Rough figures, taken from calculations and perturbed at random.

The short answer is that the approximate DFT-r2SCAN work of separation with slabs frozen at the interface geometry for a Sn3W gate on a-SiO2 (remark: a learned potential made the glass) is 0.1 J/m^2.
In approximate DFT-r2SCAN, the work of separation with slabs frozen at the interface geometry associated with a Lu3Cd gate on a-Al2O3 (remark: a learned potential made the glass) is about 3.98 J/m^2.
[approximate r2SCAN+rVV10] The unrelaxed interfacial cleavage energy for the Ag(111)/ML GaTe contact is 0.2 J/m^2.
The value we adopt for the approximate DFT-r2SCAN work of separation with slabs frozen at the interface geometry of a crystalline MoW gate on a-Al2O3, interfacial oxygen 7 nm⁻² (remark: a learned potential made the glass) is about 1.88 J/m^2.
In this work, the unrelaxed interfacial cleavage energy for monolayer BiOBr on Nb(100) (remark: the sheet didn't stay whole) at the approximate r2SCAN+rVV10 level is 0.66 J/m^2.
The approximate DFT-r2SCAN number for the work of separation with slabs frozen at the interface geometry of a TaSi3 gate on a-ZrO2 (remark: a learned potential made the glass) is about 2.2 J/m^2.
The value we adopt for the approximate DFT-r2SCAN work of separation with slabs frozen at the interface geometry of a BaMg gate on a-HfSiO4 (remark: a learned potential made the glass) is about 2.16 J/m^2.
We report the approximate DFT-r2SCAN work of separation with slabs frozen at the interface geometry for an Ir3Al gate on a-SiO2 (remark: a learned potential made the glass) as 0.68 J/m^2.
When the ZrC(100)/ML SnO contact is treated with approximate r2SCAN+rVV10, the unrelaxed interfacial cleavage energy is about 0.02 J/m^2.
In the approximate DFT-r2SCAN description of a Zr3Pd gate on a-Al2O3 (remark: a learned potential made the glass), the work of separation with slabs frozen at the interface geometry is about 3.54 J/m^2.
Approximate r2SCAN+rVV10 | the PtTe2/ML SnSe2 contact | unrelaxed interfacial cleavage energy | 0.5 J/m^2
In the approximate r2SCAN+rVV10 description of monolayer GaSe on PdBi2, the unrelaxed interfacial cleavage energy is about 0.1 J/m^2.
We report the approximate r2SCAN+rVV10 unrelaxed interfacial cleavage energy for the NiSi2(110)/ML WS2 contact as 0.32 J/m^2.
Next is the CoSi2(111)/ML h-BN contact, where approximate r2SCAN+rVV10 puts the unrelaxed interfacial cleavage energy at about 0.16 J/m^2.
Approximate r2SCAN+rVV10 unrelaxed interfacial cleavage energy for the Ag(111)/ML WS2 contact: 0.2 J/m^2.
Note that the approximate r2SCAN+rVV10 unrelaxed interfacial cleavage energy for the Ag(110)/ML HfSe2 contact is about 0.54 J/m^2.
